# Machine-learning estimates for possibly hypothetical materials (not simulated directly)

ML-r²SCAN+rVV10 predicts that Rb2SBr4 (I4/mmm) has an ab-plane hole mass of 4.3 mₑ. ML-r²SCAN+U predicts that Mg6CoMoO8 (P4/mmm) has an ab-plane hole mass of 1.91 mₑ. ML-r2SCAN gives La2O3 (P-3m1) an ab-plane hole mass of 2.33 mₑ. ML-r2SCAN predicts that Rb3NaB2F9 (P-3m1) has an ab-plane hole mass of 26.3 mₑ.